Machine-learning estimates, not calculations

When a C_i-Na_i pair in 4H-carborundum is calculated with estimated DFT-HSE06, the binding energy (positive if they attract) (C_i(0) + Na_i(+1) → C_i–Na_i(+1)) is 0.61 eV.
When a H_i-K_i pair in o-hafnium dioxide (Pca21, no. 29) is calculated with ML-predicted DFT-HSE06, the binding energy (positive if they attract) (between neutral defects) is 3.62 eV.
When a Nb_Al-P_Al pair in α-aluminium oxide (R-3c, no. 167) is calculated with ML-predicted DFT-HSE06, the binding energy (positive if they attract) (Nb_Al(+2) + P_Al(+2) → Nb_Al–P_Al(+4)) is -1.3 eV.
When a Zr_Ga-Cu_i pair in wurtzite gallium mononitride is calculated with ML-predicted DFT-HSE06, the binding energy (positive if they attract) (between neutral defects) is 1.2 eV.
When Fe on Al's site next to Si on Al's site in wurtzite AlN (P63mc) is calculated with ML-estimated DFT-HSE06, the binding energy (positive if they attract) (Fermi level at mid-gap) is 0.1 eV.